Estimates for ideal, clean interfaces

Compound & Functional & Remark & Result \\
\hline
P6/mmm LaZn5(10-10) on P4/mbm V3B2(110) & ML-estimated r²SCAN+rVV10 & - & separation work 3.68 J/m^2 \\
Fm-3m Ni(100) on P63/mmc Be(0001) & ML-estimated r²SCAN+rVV10 & - & separation work 4.76 J/m^2 \\
Os(0001) in contact with Ti-terminated Ti$_{5}$Si$_{3}$(0001) & ML-estimated r²SCAN+rVV10 & this method has passed no lab check, and failed one on pairs that react & ideal work of separation (W$_{sep}$) 4.37 J/m^2 \\
hexagonal Nb$_{2}$GaC(0001) with a tetragonal TiAl$_{3}$(112) overlayer & ML-estimated r²SCAN+rVV10 & - & separation work 4.19 J/m^2 \\
R-3m PdCoO2(01-15) on Im-3m Li(100) & ML-estimated r²SCAN+rVV10 & - & separation work 3.59 J/m^2 \\
cubic Ge(111) with a cubic TmAu(110) overlayer & ML-estimated r²SCAN+rVV10 & this method failed a lab check: work of separation & separation work 2.35 J/m^2 \\
tetragonal PdHg(101) with a rutile-type RuO$_{2}$(100) overlayer & ML-estimated r²SCAN+rVV10 & - & separation work 1.06 J/m^2 \\
RuAl(110) on TiB(101) (FeB structure) & ML-estimated r²SCAN+rVV10 & this method has passed no lab check, and failed one on pairs that react & ideal work of separation (W$_{sep}$) 4.02 J/m^2 \\
stannite-type Ag$_{2}$ZnSnS$_{4}$(001) with a cubic LaAlO$_{3}$(100) overlayer & ML-estimated r²SCAN+rVV10 & - & separation work 0.94 J/m^2 \\
Pm-3m NdZn(100) on Pnma HfSi(210) & ML-estimated r²SCAN+rVV10 & - & separation work 2.53 J/m^2 \\
P63/mmc NiSb(0001) on P63/mmc YCuO2(10-10) & ML-estimated r²SCAN+rVV10 & this method failed a lab check: work of separation & separation work 1.66 J/m^2 \\
tetragonal NbTe$_{4}$(111) with an orthorhombic RuB$_{2}$(001) overlayer & ML-estimated r²SCAN+rVV10 & - & separation work 2.04 J/m^2 \\